At the ML-r²SCAN+rVV10 level, the 1L-PtTe$_{2}$/IrO$_{2}$ (110) interface shows a unrelaxed work of separation of 1.2 J/m².
According to ML-r²SCAN+rVV10, monolayer phosphorene on MoSi2(110) has a unrelaxed work of separation of 1.7 J/m².
According to ML-r²SCAN+rVV10, the 1L-GaTe/Sb (01$\bar{1}$2) interface has a unrelaxed work of separation of 0.3 J/m².
According to ML-r²SCAN+rVV10, the 1L-GaTe/Pd (110) interface has a unrelaxed work of separation of 1.6 J/m².